Estimated by a model fitted to DFT

According to estimated HSE06, In on Hf's site next to Si on Hf's site in HfO2 in Pca21 has an E_bind (In_{Hf}′ + Si_{Hf}′′ → (In_{Hf}–Si_{Hf})′′′, positive if bound) of -0.03 eV.
At the ML-predicted HSE06 level, an interstitial nitrogen atom neighboring a fluorine-on-oxygen substitution in θ-aluminium oxide shows an E_bind (F_{O}• + Nᵢ• → (F_{O}–Nᵢ)••, positive if bound) of -0.54 eV.